According to ML-r²SCAN, Fe₇Cr₄Al₂₀ (space group Pm3̄) has a K0 of 115 GPa.

According to ML-r2SCAN with HSE06 band edges, W on Re's site in KCaMoReO8 (space group P2/c) (remark: further charges may be stable) has a (-1/0) charge transition level above the VBM of 1.82 eV.

At the ML-r2SCAN+rVV10 level, magnesium(0001) deposited on rutile-structured ruthenium dioxide (101) (remark: this method failed a lab check) shows an interface separation energy of 3.53 J m⁻².

According to ML-r2SCAN+U, the (100) surface of NdLuTiSnO7 (space group C2/m) (from the bulk band edges) (remark: 4f levels left out) has an ionization potential (IP) of 6.07 eV.

At the ML-r²SCAN level, MoRh₃ on top of aluminum antimonide (110) shows a specific interfacial energy of 0.06 J m⁻².

According to ML-r2SCAN+rVV10 with HSE06 band edges, hafnium(0001) deposited on litharge-structured tin monoxide (001) has a Schottky barrier height for electrons of -0.19 eV.

At the ML model of a dielectric-dependent hybrid + spin-orbit coupling level, the junction between yttrium indium oxide and bismuth scandate (substrate: KNbO₃(001)) (remark: this method failed a lab check) shows a band offset CBM(BiScO₃) − CBM(YInO₃) of -0.59 eV.

According to ML-r2SCAN+rVV10, a cubic rubidium chloride (100)/hexagonal ruthenium(0001) stack, lattice match 2 (remark: this method failed a lab check) has a work of separation per unit area of 0.61 J m⁻².

According to ML-r2SCAN with HSE06 band edges, Zr₂Ag on top of aluminum nitride (101̄0) (remark: this method failed a lab check) has a Schottky barrier height for electrons of 2.36 eV.

At the ML-r2SCAN+U and HSE06 level, Ba₂NiRuO₆ (space group P2₁/c) shows an εs of 22.6.

According to ML-HSE, a P substitutional on N in SrMoN₃ (space group P1) (remark: further charges may be stable) has a (0/+1) charge transition level above the VBM of 0.55 eV.

At the ML-r2SCAN+rVV10 level, a two-layer CdCNTeCl(H₂O) slab (remark: this method failed a lab check) shows a separation energy per unit area of 0.382 J m⁻².

According to ML-r2SCAN+rVV10, Te₂₀.₈Ge₉.₁Ti₂Al₁.₇O₆₆.₄ glass (remark: a learned potential made the glass) has a dens. of 5.04 g/cc.

At the ML-r²SCAN level, the (001) NaCON₄Br surface (space group P1̄) (from the bulk band edges) shows an ionization potential (IP) of 6.64 eV.

At the ML-r²SCAN level, KGdBeF₆ (space group P2₁/m) shows an electron band mass of 48 m₀.

According to ML-r2SCAN+rVV10, an orthorhombic ZrPtGe(100)/triclinic calcium pyrovanadate (101) stack (remark: this method failed a lab check) has a work of separation per unit area of 2.24 J m⁻².

At the ML-r2SCAN+rVV10 level, K2Hg2US6 (space group C2/m) shows a predicted band-gap energy of 1.21 eV.

At the ML-r²SCAN level, LaBiSnS₅ (space group Pmc2₁) (temperature: 300) shows an average LTC at 300 K excluding isotope scattering, from r2SCAN Boltzmann transport calculations of 1.51 W/mK.

At the ML-r2SCAN+rVV10 with HSE06 band edges level, the hexagonal molybdenum mononitride (101̄0)/cubic barium oxide (100) contact (remark: this method failed a lab check) shows a Schottky barrier height for electrons of 0.47 eV.

According to ML-r2SCAN and HSE06, Ba₃MgPtO₆ (space group C2/c) has an εs of 13.5.

At the ML-r2SCAN+rVV10 with HSE06 band edges level, a Ta substitutional on W in WS₂ (space group R3m) (under the most favorable growth conditions for the defect) (remark: further charges may be stable) shows a formation energy with the Fermi level at midgap of -0.70 eV.

According to ML-HSE, Sr₇Pa₄WF₄₄ (space group P1) has a predicted band-gap energy of 2.53 eV.

According to ML-r2SCAN+rVV10, rhenium(0001) deposited on V-terminated 211 MAX-structured vanadium aluminum carbide (0001) (remark: this method failed a lab check) has an interface separation energy of 5.85 J m⁻².

At the ML-RPBE level, the (116) surface of CeZn2As2 (space group I4/mmm) shows a RPBE-calculated hydrogen adsorption energy ΔE_H* of -0.12 eV.